# Approximate values from a learned model for known or invented materials

Formula & Functional & Remark & W_sep [J/m2] \\
\hline
Re(0001)/N-terminated antiperovskite-structured Ti₃AlN(111) stack & ML-r2SCAN+rVV10 & this method failed a lab check & 4.56 \\